Machine-learning estimates, not calculations

When orthorhombic Cu3Sn (021) on tetragonal AgAlSe2 (110) is calculated with ML-estimated r2SCAN+rVV10 (remark: this method failed a lab check: work of separation), the work of separation W_sep is 0.99 J m⁻².
When P4/mmm MnPt(110) on Cmcm SrSn(111) is calculated with ML-estimated r2SCAN+rVV10, the work of separation W_sep is 2.03 J m⁻².
We ran ML-estimated r2SCAN+rVV10 on orthorhombic Cr3C2 (001) on orthorhombic DyCl3 (001) (remark: this method failed a lab check: work of separation) and found that its work of separation W_sep is 1.03 J m⁻².
When cubic Pb (100) on tetragonal NbAs (001) is calculated with ML-estimated r2SCAN+rVV10, the work of separation W_sep is 2.56 J m⁻².
When orthorhombic TaB (111) on cubic K (110) is calculated with ML-estimated r2SCAN+rVV10, the work of separation W_sep is 1.04 J m⁻².
When tetragonal NbPd3 (101) on tetragonal FeNi (100) is calculated with ML-estimated r2SCAN+rVV10, the work of separation W_sep is 4.77 J m⁻².
When orthorhombic SrNbO3 (100) on tetragonal CuAlSe2 (110) is calculated with ML-estimated r2SCAN+rVV10 (remark: this method failed a lab check: work of separation), the work of separation W_sep is 1.35 J m⁻².
When trigonal ZrTe2 (0001) on tetragonal Ga2AsP (100) [zincblende (110)] is calculated with ML-estimated r2SCAN+rVV10 (remark: this method failed a lab check: work of separation), the work of separation W_sep is 0.25 J m⁻².
When cubic Al (111) on TiSi2 (111) [Fddd] is calculated with ML-estimated r2SCAN+rVV10, the work of separation W_sep is 1.7 J m⁻².
We ran ML-estimated r2SCAN+rVV10 on cubic NdSe (100) on monoclinic Lu2Si2O7 (110) (remark: this method failed a lab check: work of separation) and found that its work of separation W_sep is 0.88 J m⁻².
When monoclinic ZrTe3 (10-1) on cubic Al (110) is calculated with ML-estimated r2SCAN+rVV10, the work of separation W_sep is 1.07 J m⁻².
We ran ML-estimated r2SCAN+rVV10 on hexagonal ZrB2 (10-11) on orthorhombic OsSb2 (010) (remark: this method failed a lab check: work of separation) and found that its work of separation W_sep is 2.26 J m⁻².
When cubic Ir (100) on cubic YB12 (111) is calculated with ML-estimated r2SCAN+rVV10, the work of separation W_sep is 5.83 J m⁻².
When trigonal MgAl2C2 (0001) on orthorhombic PdF4 (110) is calculated with ML-estimated r2SCAN+rVV10, the work of separation W_sep is 3.75 J m⁻².
When Fm-3m Rh2P(100) on Pm-3m KMgF3(100) is calculated with ML-estimated r2SCAN+rVV10 (remark: this method failed a lab check: work of separation), the work of separation W_sep is 1.36 J m⁻².
We ran ML-estimated r2SCAN+rVV10 on cubic Au (100) on orthorhombic LaBO3 (101) (remark: this method failed a lab check: work of separation) and found that its work of separation W_sep is 0.66 J m⁻².
We ran ML-estimated r2SCAN+rVV10 on hexagonal Na3As (10-10) on trigonal ZrSe2 (0001) and found that its work of separation W_sep is 0.5 J m⁻².
We ran ML-estimated r2SCAN+rVV10 on a film of Ir (001) on Pd2Si (11−21) (Fe2P structure) (remark: this method has passed no lab check, and failed one on pairs that react) and found that its work of separation W_sep is 4.33 J m⁻².
We ran ML-estimated r2SCAN+rVV10 on P63/mmc Be(0001) on Fm-3m Yb(100) and found that its work of separation W_sep is 2.44 J m⁻².
When cubic Mo3Si (100) on cubic LaN (100) is calculated with ML-estimated r2SCAN+rVV10 (remark: this method failed a lab check: work of separation), the work of separation W_sep is 2.15 J m⁻².
When Ag(001) on SnO2-ended BaSnO3(001) (cubic perovskite structure) is calculated with ML-estimated r2SCAN+rVV10 (remark: this method failed a lab check: a work of adhesion's change between two substrates), the work of separation W_sep is 1.28 J m⁻².
We ran ML-estimated r2SCAN+rVV10 on tetragonal CuAu (001) on orthorhombic AlTaO4 (010) (remark: this method failed a lab check: work of separation) and found that its work of separation W_sep is 1.37 J m⁻².
When Fm-3m ThN(110) on I23 Bi12GeO20(110) is calculated with ML-estimated r2SCAN+rVV10 (remark: this method failed a lab check: work of separation), the work of separation W_sep is 3.11 J m⁻².
When rhombohedral SrSn2As2 (0001) on trigonal Te (10-10) is calculated with ML-estimated r2SCAN+rVV10 (remark: this method failed a lab check: work of separation), the work of separation W_sep is 0.31 J m⁻².